Neural-network predictions for possibly hypothetical materials (not first-principles results):

Within an ML model of a learned potential, glassy Se₀.₆₁As₀.₁₈S₀.₁₂Ga₀.₀₉ is found to have a dens. of 4.07 g cm⁻³.
glassy Si₀.₆Y₀.₃₂Ti₀.₀₈O₁.₈₄ was studied in an ML model of a learned potential, where its dens. equals 3.27 g cm⁻³.
Within an ML model of a learned potential, glassy Mg₀.₅Ta₀.₃₂Al₀.₁₈O₁.₅₇ is found to have a dens. of 5.20 g cm⁻³.
Within an ML model of a learned potential, amorphous Si47Sr31Al22 oxide is found to have a dens. of 3.15 g cm⁻³.
Within an ML model of a learned potential, glassy yttrium silicon oxynitride (Si/(Y+Si) = 0.38, N/(N+O) = 0.16) is found to have a dens. of 4.36 g cm⁻³.
glassy Al₀.₆₂Y₀.₃Si₀.₀₈O₁.₅₄ was studied in an ML model of a learned potential, where its dens. equals 3.65 g cm⁻³.
Within an ML model of a learned potential, amorphous La52Si37Y7Sc4 oxide is found to have a dens. of 4.92 g cm⁻³.
Within an ML model of a learned potential, glassy Te₀.₇Ge₀.₂₂Se₀.₀₈ is found to have a dens. of 5.23 g cm⁻³.
glassy Ti₀.₄₁Ta₀.₃₁Y₀.₁₈Sc₀.₁O₂.₀₂ was studied in an ML model of a learned potential, where its dens. equals 5.52 g cm⁻³.
glassy Mg₀.₇₁Si₀.₂₄Sr₀.₀₅O₁.₂₄ was studied in an ML model of a learned potential, where its dens. equals 2.98 g cm⁻³.
Within an ML model of a learned potential, amorphous Ge19Sb6Se29S46 is found to have a dens. of 3.20 g cm⁻³.
glassy Si₀.₈₇Sr₀.₁₃O₁.₈₇ was studied in an ML model of a learned potential, where its dens. equals 2.50 g cm⁻³.
glassy La₀.₄₂Ta₀.₃₇Si₀.₂₁O₁.₉₈ was studied in an ML model of a learned potential, where its dens. equals 6.09 g cm⁻³.
glassy Se₀.₅₁As₀.₃₁Sb₀.₁₈ was studied in an ML model of a learned potential, where its dens. equals 4.67 g cm⁻³.
amorphous As62Sc38 oxide was studied in an ML model of a learned potential, where its dens. equals 3.72 g cm⁻³.
Within an ML model of a learned potential, glassy silicon titanium oxynitride (Ti/(Si+Ti) = 0.26, N/(N+O) = 0.33) is found to have a dens. of 2.88 g cm⁻³.
glassy Si₀.₇₇Mg₀.₂₃O₁.₇₇ was studied in an ML model of a learned potential, where its dens. equals 2.32 g cm⁻³.
Within an ML model of a learned potential, glassy Se₀.₇₃Ge₀.₂₇ is found to have a dens. of 3.88 g cm⁻³.
amorphous Mg63As37 oxynitride with 23% N was studied in an ML model of a learned potential, where its dens. equals 3.53 g cm⁻³.
Within an ML model of a learned potential, amorphous Al56La35Ti9 oxide is found to have a dens. of 4.40 g cm⁻³.
Within an ML model of a learned potential, Al–La–Si–O glass (17.8 at.% Al, 13.9 at.% La, 6.9 at.% Si and 61.4 at.% O) is found to have a dens. of 4.24 g cm⁻³.
glassy silicon titanium oxynitride (Ti/(Si+Ti) = 0.2, N/(N+O) = 0.18) was studied in an ML model of a learned potential, where its dens. equals 2.59 g cm⁻³.
glassy Mg₀.₇₃Si₀.₂Ta₀.₀₇O₁.₃ was studied in an ML model of a learned potential, where its dens. equals 3.49 g cm⁻³.
Within an ML model of a learned potential, amorphous Ge89Sc11 oxynitride with 32% N is found to have a dens. of 3.88 g cm⁻³.
Within an ML model of a learned potential, glassy Ge₀.₄₉Te₀.₄₆As₀.₀₅ is found to have a dens. of 5.36 g cm⁻³.
Within an ML model of a learned potential, glassy Si₀.₆Y₀.₂₁Sc₀.₁₄Ti₀.₀₅O₁.₈₂ is found to have a dens. of 3.09 g cm⁻³.
glassy Si₀.₉₈Mg₀.₀₂O₁.₉₈ was studied in an ML model of a learned potential, where its dens. equals 2.18 g cm⁻³.
glassy silicon aluminum yttrium titanium oxynitride (Al/(Si+Al+Y+Ti) = 0.3, Y/(Si+Al+Y+Ti) = 0.3, Ti/(Si+Al+Y+Ti) = 0.03, N/(N+O) = 0.3) was studied in an ML model of a learned potential, where its dens. equals 3.68 g cm⁻³.
amorphous Sb75La18Mg7 oxide was studied in an ML model of a learned potential, where its dens. equals 4.79 g cm⁻³.
Within an ML model of a learned potential, amorphous Si46La32Al22 oxide is found to have a dens. of 3.85 g cm⁻³.
Within an ML model of a learned potential, glassy Se₀.₅₈Sb₀.₂₅Ge₀.₁₂Ga₀.₀₅ is found to have a dens. of 4.91 g cm⁻³.
Within an ML model of a learned potential, glassy germanium oxynitride (N/(N+O) = 0.17) is found to have a dens. of 3.54 g cm⁻³.